Machine-learned estimates follow: all values approximate what the named method would give, and none is a calculation or measurement. Some random noise has been added.

We report the ML-r2SCAN work of adhesion (energy per area to part the interface into relaxed surfaces, leaving the impurity where the energy is lower) for TiAl(101)/HfO2(110) (polar orthorhombic hafnia structure) with Al impurities at 2.7e14 cm⁻² between film and substrate (remark: not checked against measurements) as 1.5 J/m².
The table lists the ML-r2SCAN+rVV10 relaxed separation work (lower of the values for leaving the impurity on the film or on the substrate) for Pt(111) on rhombohedral oxyfluoride-type YOF(0001) with 3.5 atoms/nm² of S where the two meet (remark: this method failed a lab check: a work of adhesion's change between two substrates) as 0.3 J/m2.
Turning to rock salt-type HfC(110) covered first with 0.17 ML of F and then with Al(001) (remark: not checked against measurements), the ML-r2SCAN work of separation (relaxed separated slabs minus the joined interface, per unit area, with the impurity on its preferred side) amounts to 3.01 J/m².
Next is Cu(111)/corundum-type In2O3(0001) with Cl impurities at 1.3e15 cm⁻² between film and substrate (remark: this method failed a lab check: a work of adhesion's change between two substrates), where ML-r2SCAN+rVV10 puts the interfacial work of separation at 0.5 J/m2.
We consider B-ended aluminium diboride-type VB2(0001) covered first with N at 0.33 monolayer coverage and then with Ba(110) (remark: not checked against measurements), for which the ML-r2SCAN film-substrate work of separation (including relaxation, with the impurity remaining on the surface where it is more stable) is 1.9 J/m2.
ML-r2SCAN puts the relaxed adhesion energy (work per area to split the interface, minimized over which surface keeps the impurity) for Al3Sc(111) on WSi-ended W5Si3(110) (W5Si3 structure) with H at a dose of 6.0e14 cm^-2 between them (remark: not checked against measurements) at about 2.4 J/m2.
Within the ML-r2SCAN approximation, the relaxed work of adhesion for the Sb(0001)/Si-ended W5Si3(110) (W5Si3 structure) boundary decorated with 7.5 atoms of Cl per square nanometre (remark: not checked against measurements) takes the value about 0.28 J/m².
